Estimates, from a fitted model

Thanks — so La0.05Ta0.95 has an ML-estimated shear modulus G of 75 GPa, right?
Thanks — so CuIn0.27Ga0.73S1.86Se0.14 has an ML-estimated band gap of 1.97 electron-volts, right?
Thanks — so CrPSe4 has an ML-estimated highest phonon frequency of 490 cm-1, right?
Thanks — so Ba3SeS6 has an ML-estimated room-temperature thermal conductivity of 2.16 W/mK, right?